Machine-learning estimates, not calculations

1. cubic Sc2O3, 1NN complex of an extra Li atom between lattice sites with the Ni_i defect: ML-estimated HSE06 binding energy (attraction positive) for Li_i(+1) + Ni_i(+3) → Li_i–Ni_i(+4) -0.71 eV
2. diamond (C), Ga_C-Pt_C pair: ML-predicted HSE06 (remark: shallow levels aren't counted) location of ε(-2/-3) above the valence band edge 5.17 eV
3. monoclinic HfO2 (P21/c), Sc substituting for Hf beside a Mo_Hf substitution: ML-HSE06 binding energy (positive if they attract) (Mo_Hf(+2) + Sc_Hf(0) → Mo_Hf–Sc_Hf(+2)) 0.13 eV
4. α-quartz SiO2, extra Cu atom between lattice sites in the first coordination shell of the N interstitial: estimated HSE06 (remark: shallow levels aren't counted) 0/-2 level, VBM-referenced 6.96 eV
5. sapphire (Al<sub>2</sub>O<sub>3</sub>), vanadium interstitial adjacent to a vacant O site: ML-hybrid DFT (HSE06) (remark: shallow levels aren't counted) (2+/+) thermodynamic transition level above the valence band edge 4.44 eV
6. 4H-SiC, complex of a Be atom occupying a C site and substitutional P on the Si sublattice: estimated HSE06 energy gain upon Be_C(0) + P_Si(+1) → Be_C–P_Si(+1) 1.21 eV
7. diamond-cubic Ge (Fd-3m), one B atom in place of a host Ge atom as a nearest neighbour of the Zn-on-Ge substitution: surrogate HSE06 binding energy for E_F pinned at the valence band's top -0.6 eV
8. bulk 2H-MoS2, N_S substitutional defect in the first coordination shell of Hf occupying one Mo site: ML-predicted HSE06 (remark: shallow levels aren't counted) transition level above valence band (0/-1) 0.1 eV
9. HfSiO4 (I41/amd), nearest-neighbor pair of Ti on the Si site and C at a Hf site: ML-HSE06 defect-pair binding energy for C_Hf(-4) + Ti_Si(-1) → C_Hf–Ti_Si(-5) 0.31 eV
10. c-BN, Ga on B's site next to a vacancy of B: estimated HSE06 (remark: shallow levels aren't counted) transition level above valence band (0/-1) 1.98 eV
11. cubic Y2O3 (Ia-3), yttrium-site barium adjacent to vanadium in an interstitial position: estimated HSE06 complex binding energy (EF at midgap, energy released on pairing) 0.79 eV
12. B4 ZnO, As on the O site next to Ca replacing a Zn atom: ML-predicted HSE06 pair binding energy at total charge +3 0.54 eV
13. 2H-WSe2 (P63/mmc), one Re atom in place of a host W atom immediately neighbouring Ta substituting for W: surrogate HSE06 binding energy (positive if they attract) (between neutral defects) 1.46 eV
14. β-Si3N4 (P63/m), 1NN complex of one Hf atom in place of a host Si atom with a vacancy left by a missing N atom: estimated HSE06 (remark: shallow levels aren't counted) (-1/-2) level measured from the valence band maximum 4.34 eV
15. GaN (P63mc), interstitial Mo diffusion, wurtzite, charge +4: ML-predicted r2SCAN long-range migration barrier 1.7 eV
16. wurtzite AlN (P63mc), one Sn atom in place of a host Al atom and one Mn atom in an interstitial position on neighbouring sites: surrogate HSE06 binding energy (positive if they attract) (Sn_Al(+1) + Mn_i(0) → Sn_Al–Mn_i(+1)) 0.29 eV